Note: every value here is a machine-learned estimate of the named method's result; none was calculated or measured. Some random noise has been added.

Based on ML-estimated HSE, the binding energy (positive if they attract) (between neutral defects) for S on O's site next to interstitial Fe in alpha-SnO (P4/nmm) is estimated at -0.3 eV.
For the work of separation (relaxed, with the impurity staying on whichever surface gives the lower energy) for quartz-structured SiO2 (0001) coated with Rh (001), with 9.7e14 H atoms per square centimetre at the boundary (remark: not checked against measurements), the ML-estimated r²SCAN value is 0.1 J/m².
The ML-estimated HSE result for the pair binding energy (neutral pair from neutral constituents, > 0 is attractive) of the Ti_{La}–C_{i} complex in rhombohedral LaAlO3 is 4.9 eV.
When Bi on Si (100) with interstitial Na at the interface (remark: an idealized interface) is treated with ML-estimated r²SCAN, the segregation energy (minimum dopant energy over interface sites minus its energy within the semiconductor) is about -2.03 eV.
The ML-estimated HSE value of the pair binding energy (isolated defects minus complex) for neutral defects for the Hf–Ta complex (Hf_i–Ta_i) in zincblende SiGe (F-43m, ordered alloy) is about 1.3 eV.
The Eb for neutral pair from neutral constituents (positive = bound) that ML-estimated HSE assigns to the Pd–Se complex (Pd_i–Se_O) in ceria (CeO2) (Fm-3m, cubic) is 0.40 eV.
The ML-estimated r²SCAN functional places the bulk-to-interface transfer energy (dopant energy at the best interface site minus that in the semiconductor) for Sn on a host lattice site in the interfacial region of Hf5Si3/Ge (100) (remark: an idealized interface) at 0.1 eV.
System: Nb (110) in contact with Ta2C (0001) across an interface containing 9.0 H atoms per square nanometre (remark: this method has passed no lab check, and failed one on pairs that react); functional: ML-estimated r²SCAN+rVV10; relaxed separation energy per unit area: about 4.2 J/m².
This section concerns P on Zn's site next to interstitial Ta in wurtzite ZnO (P63mc), whose binding energy (positive if they attract) (between neutral defects) in ML-estimated HSE is about 2.6 eV.
If ML-estimated HSE is used for an As atom occupying a Te lattice site next to the vanadium interstitial in ZnTe (F4̄3m), the resulting pair binding energy (neutral pair from neutral constituents, isolated defects minus complex) is about 2.2 eV.
Estimated work of separation (relaxed, with the impurity staying on whichever surface gives the lower energy) for Co (0001) in contact with corundum-structured In2O3 (01-12) across an interface containing B impurities at 1.3e15 cm⁻² (remark: this method failed a lab check: a work of adhesion's change between two substrates) (ML-estimated r²SCAN+rVV10): about 2.2 J/m².
The ML-estimated HSE data give the capture energy (drop in energy on adding one neutral interstitial to the neutral cluster) for diamond cubic Si containing an interstitial vanadium atom attached to a vacant site bordered by four S in substitutional positions as 0.4 eV.
